Rough figures, taken from calculations and perturbed at random.

The ΔSBH for electrons for substitutional Ga on Ge site 4, coordinated by 2 Ti, 1 Ge and 2 Si, in atomic layer 1 of the Si0.5Ge0.5/amorphous Ti0.33(Si,Ge)0.67 interface (sample 4), according to approximate HSE06 with spin–orbit coupling, is 0.1 eV.
The approximate r2SCAN (VASP, relaxed, spin orbit: False) value of the ΔSBH for electrons for antimony incorporated in the film on the silicon site surrounded by 5 titanium and 2 silicon atoms (site 2) in sample 4 of silicon contacted with amorphous Ti0.50Si0.50 is 0.07 eV.
[approximate r2SCAN (VASP, unrelaxed, cells: 4)] The ΔSBH for electrons for B for Si in plane 5 (site 2, with 4 Si as neighbours) at a contact of amorphous Ti0.50Si0.50 on Si, sample 5 is about 1.00 eV.
Property: ΔSBH for electrons; system: the P impurity occupying Si site 2 in layer 1 of an amorphous Ti0.50Si0.50 contact to Si (1 Ti and 4 Si neighbors, wide sample 9); approximate HSE06 with spin–orbit coupling value: 0.0 eV.
The short answer is that the approximate HSE06 with spin–orbit coupling ΔSBH for electrons for the sulfur dopant replacing silicon at site 2 of atomic plane 2 (coordinated by 4 Si) at the interface between silicon and amorphous Ni0.50Si0.50, sample 4 is -0.56 eV.
The ΔSBH for electrons that approximate r2SCAN (VASP, relaxed) assigns to the P_Si impurity at film site 8 in wide sample 4 of the Si/a-Ti0.50Si0.50 interface (local coordination 4 Ti + 5 Si) is about 0.02 eV.
Q: What is the approximate r2SCAN (VASP, relaxed, spin orbit: False) ΔSBH for electrons for the indium dopant replacing silicon at site 1 of atomic plane 2 (coordinated by 4 Si) at the interface between silicon and amorphous Pt0.50Si0.50, sample 3? A: -0.14 eV.
For sample 1 of the contact of amorphous Ti0.50(Si,Ge)0.50 on Si0.5Ge0.5 with Ge replaced by B at plane 3, site 3 (2 Ge and 2 Si neighbours), the ΔSBH for electrons at the approximate r2SCAN (Ansatz, unrelaxed) level of theory is about 0.58 eV.
